# Predictions of a model fitted to DFT for known or invented materials (not simulated directly)

- P4/mmm TiAl(001) on I4/mmm Ba2HfS4(001): ML-r2SCAN+rVV10 with HSE06 band edges (remark: this method failed a lab check) n-type Schottky barrier height -1.0 eV
- Ho3Os4Ge13 [Pm-3n]: ML-DFT-r2SCAN formation energy -0.3 eV per atom
- K2MnCl4·2H2O [I-42m, No. 121]: ML-DFT-HSE06 optical permittivity ε_opt 2.5
- Nb3Mg gate on a-SiO2: ML-DFT-r2SCAN (remark: a learned potential made the glass; this method failed a lab check) effective work function 3.4 eV
- Bi2PdZrO6 [C2, No. 5], niobium atom occupying a zirconium lattice site, growth conditions most conducive to defect formation: ML-r2SCAN with HSE06 band edges (remark: further charges may be stable) midgap formation energy 0.6 eV
- LiTiPd4Al2 [P4/mmm, No. 123]: ML-DFT-r2SCAN plasma frequency 4.8 eV
- tetragonal W2B(101) contact on β-FeSi2(201): ML-r2SCAN+rVV10 with HSE06 band edges (remark: this method failed a lab check) n-type Schottky barrier height 1.0 eV
- AuBi [P63/mmc, No. 194], neutral bismuth-site vacancy, Bi-rich: ML-DFT-r2SCAN defect formation enthalpy ΔHf 0.8 eV
- Sm3DyHo4 [Pmn21]: ML-DFT-HSE06 (remark: 4f levels left out) estimated Eg 0.0 eV
- glassy Y2O3–Ga2O3 (61 mol% Y2O3, 39 mol% Ga2O3): an ML model of a learned potential mass density (ρ) 4.8 g/cm3
- Na(110) deposited on Al-terminated γ-LiAlO2-structured LiAlO2(101): ML-r2SCAN+rVV10 with HSE06 band edges n-type Schottky barrier height 1.9 eV
- MgGa6GeP8 [I-42m], (001) surface, from the bulk band edges: ML-r2SCAN+rVV10 IP 5.2 eV
- FeGaSnO5 [Pnma, No. 62], (010) surface: ML-DFT-r2SCAN IP 7.2 eV
- AcNi3SnO8 [Immm, No. 71], (105) surface: ML-DFT-r2SCAN meta-GGA (r2SCAN) adsorption energy for *O 2.4 eV
- Sr2Si6O13 [C2/m], (100) surface: an ML model of the study of adsorption in HSE06+D4 (starting from r2SCAN+rVV10's structures) HSE06-D4 Ead of H 0.2 eV
- ZnV2O6 [C2/m, No. 12], fluorine atom occupying an oxygen lattice site: ML-r2SCAN with HSE06 band edges (remark: further charges may be stable) (+/0) donor level above the valence band 2.3 eV
- SnMo2CN2 [R-3m, No. 166]: ML-DFT-r2SCAN estimated Eg 0.0 eV
- CaGa2Si2O8 [P-1, No. 2], lithium atom occupying a calcium lattice site: ML-DFT-HSE06 (remark: further charges may be stable) (0/-) acceptor level above the valence band 0.9 eV
- Al6In2SiGe3O20 [C2/c]: ML-DFT-r2SCAN estimated Eg 3.7 eV
- BaYb2Si2GeO9 [R-3m, No. 166]: ML-DFT-r2SCAN estimated Eg 0.0 eV
- ZnGaSbTe [Pmn21]: ML-DFT-HSE06 optical permittivity ε_opt 10
- IrPt2Ge [R-3m, No. 166]: ML-DFT-r2SCAN estimated Eg 0.0 eV
- euclase (BeAlSiO4(OH)), (010) surface, from the bulk band edges: ML-DFT-HSE06 IP 8.4 eV
- TlCuZrSe3 [Cmcm, No. 63], T = 300 K: ML-DFT-r2SCAN lattice thermal conductivity κl in the absence of isotopic disorder 1.1 W/(m·K)
- Mn6Rh5Pt [P-3m1, No. 164]: ML-DFT-r2SCAN formation energy -0.5 eV per atom
- monolayer GaTe on Co(0001): ML-r2SCAN+rVV10 with HSE06 band edges (remark: this method failed a lab check) n-type Schottky barrier height 0.6 eV
- Ge3TiO8 [C2/m, No. 12]: ML-DFT-HSE06 estimated Eg 3.4 eV
- Hg3ZrO2F6 [P21/c, No. 14]: ML-r2SCAN+rVV10 shear modulus of elasticity 18 GPa
- Cu2MgPtO4 [Cmmm, No. 65]: ML-r2SCAN+U mh 1.7 m0
- In0.1875Al0.375Ga0.4375As/InAlAs (In content 75%) grown on InP(001): ML-HSE06 + spin-orbit coupling (remark: this method failed a lab check) CBO (second layer relative to the first layer) -0.3 eV
- Mg5Te5S [Cmcm, No. 63]: ML-r2SCAN+rVV10 mh 0.7 m0
- Tl2ZnSnTe4 [I-42m, No. 121], (101) surface: ML-DFT-r2SCAN IP 4.9 eV